Estimates, from a fitted model

# ML-estimated elastic constant C13 [GPa]; ML-estimated mean atomic volume [Å^3]; ML-estimated shear modulus [gigapascals]; ML-estimated polycrystalline bulk modulus [GPa]
RbTmF4 (I41/a): 28.8, 16.9, 21, 44.6
sodium lanthanum oxide: 40.0, 16.0, 43, 78
hexagonal SAg3 (P63/mmc, #194): 68, 18.1, 19, 69
tin(II) carbonate: 14.0, 14.6, 14, 22.7
CaIBrF6: 9.6, 18.6, 9, 16.9
Ni2Mo: 140, 12.2, 100, 235
Tm6O0.98Se0.02: 38.2, 25, 37, 62
YGe2: 51, 21, 32, 76
CsDyF4: 29.4, 18.6, 19, 42.6
CePt3: 137, 17.8, 53, 171
Mg3Au5: 84, 17.2, 34, 104
Er0.9La0.1: 24.3, 31, 26, 42.9
LuTe4Ta: 15.9, 29, 19, 34.2
KC2.4N0.6: 11.0, 18.7, 11, 19.9
PrB2: 63, 13.3, 110, 137
Sc5P3: 53, 18.9, 56, 99
Cd2TiO4: 112, 12.4, 46, 144
CoK2: 3.86, 43, 3.3, 9.4
hexagonal Br0.2H1.8 (P63/mmc, #194): 1.46, 13.4, 2.6, 3.12